ML estimates for known or invented materials:

[ML-DFT (r2SCAN)] cubic NbMn (Pm-3m): bare plasma frequency ωpl = 5.02 eV
[ML-DFT (r2SCAN)] amorphous Fe72P10W11Co7 (remark: a learned potential made the glass): formation energy = 0.08 eV/atom
[ML-DFT (r2SCAN)] amorphous Fe59Sr24Cu17 (remark: a learned potential made the glass): ρ = 5.47 g cm⁻³
[ML-hybrid DFT (HSE06)] orthorhombic Ba2SiS4 (Pnma), silicon-on-sulfur antisite (remark: further charges may be stable): (+1/0) donor level above the valence band = 1.90 eV
[ML-DFT (r2SCAN)] monoclinic La8IrAg2(20-1) surface (C2/m): E_vac − EF = 2.82 eV
[ML-r2SCAN+rVV10] orthorhombic Ba2YBi3Te4S14 (Pmm2): formation energy = -0.82 eV/atom
[ML-r2SCAN+D4] LaGaTe2 (R-3m), (11-23) surface: γ_surf = 0.35 J/m2
[ML-DFT (r2SCAN)] ScInHf2N2 (P63/mmc), neutral N vacancy, N-rich: defect formation enthalpy ΔHf = 4.55 eV
[ML-DFT (r2SCAN)] hexagonal Mn3AlC2(10-11) surface (P6_3/mmc): γ_surf = 1.77 J/m2
[an ML model of a learned potential] amorphous Si55Mg30Ta10Ti5 oxide: ρ = 3.11 g cm⁻³
[ML-HSE06 with spin–orbit coupling] ZnSe0.4375Te0.5625/AlAs0.125Sb0.875 on InP(001) (remark: this method failed a lab check): VBO (ZnSe0.4375Te0.5625 − AlAs0.125Sb0.875) = -0.76 eV
[ML-HSE06 with spin–orbit coupling] Ge/In0.125Al0.1875Ga0.6875As interface (substrate: Ge(110)) (remark: this method failed a lab check): VBO (Ge − In0.125Al0.1875Ga0.6875As) = 0.63 eV